formula & symmetry & system & theory & result \\
\hline
monoclinic calcium dodecahydro-closo-dodecaborate (CaB$_{12}$H$_{12}$) & C2/c, No. 15 & (20$\bar{1}$) facet, from the bulk band edges & ML-HSE06 & EA 1.36 eV \\
cubic Be1 Mg3 S4 & P$\bar{4}$3m, No. 215 & v$_{\mathrm{Mg}}^{0}$, Mg-rich growth conditions & ML-r2SCAN & unrelaxed defect formation energy 6.5 eV \\
Fm-3m Ar(100) on Cmcm MgTi2O5(001) & - & - & ML-r²SCAN+rVV10 & minimum interfacial distance 3.17 Å \\
orthorhombic In5 Ni2 Y1 & Immm, No. 71 & - & ML-r2SCAN & L* (CIELAB colour) 80.3 \\